Neural-network predictions for known or invented materials.

Calculations on Mn3In2Al in P63/mmc with ML-r2SCAN yield a reflectance (550 nm) of 55.7 %.
Calculations on VAu6In in P4/mmm with ML-r2SCAN yield a reflectance (650 nm) of 63.5 %.